GeTc<sub>2</sub>O<sub>6</sub> (space group P-31m) by ML-DFT-r2SCAN -> predicted minimum direct band gap 1.26 eV
KRbV<sub>2</sub>PdO<sub>7</sub> (space group P2<sub>1</sub>2<sub>1</sub>2<sub>1</sub>) by ML-DFT-r2SCAN -> Poisson coefficient 0.293
Bi<sub>3</sub>InS<sub>6</sub> (space group Cmc2<sub>1</sub>) by ML-r2SCAN with spin–orbit coupling -> r2SCAN+SOC band gap 1.10 eV
Ba<sub>2</sub>InPbP (space group P2<sub>1</sub>/m) by ML-r2SCAN+rVV10 -> width of the photon-energy range with hyperbolic dispersion 0.000 eV
YMgGe (space group P-62m) by ML-DFT-r2SCAN -> reflectance at the local minimum of the reflection spectrum 47.6 %
cubic TbHg(110) deposited on cubic Cu<sub>3</sub>Au(100) by ML-r2SCAN+rVV10 -> contact potential across the interface -0.95 eV
Ni<sub>9</sub>CuSb<sub>2</sub> (space group P4/mbm) by ML-DFT-r2SCAN -> interband ε<sub>2</sub> at 2 eV 20.6
CuZn<sub>3</sub>InS<sub>5</sub> (space group P1), H interstitial defect, at the allowed chemical potentials that minimize its formation energy by ML-r2SCAN with HSE06 band edges (remark: further charges may be stable) -> defect formation energy at the valence band maximum (q = -1) 3.60 eV